Estimated by a model fitted to DFT

compound	case	functional	remark	transition level above valence band (-3/-4) [eV]
monoclinic HfO2	nearest-neighbour configuration of Re at a site normally held by Hf and Li occupying one Hf site	surrogate HSE06	shallow levels aren't counted	5.52